Neural-network predictions (not first-principles results)

Crystal, Space group, Method, Pugh ratio (K/G)
sodium lanthanum oxide (NaLaO2), R-3m, ML-r²SCAN, 2.0
V2MnAg2MgO8, C2/c, ML-r²SCAN+U, 3.1
cesium tetrathioantimonate (Cs3SbS4), I-43m, ML-r²SCAN, 2.9
Nb2TiHfO, R3m, ML-r²SCAN, 2.7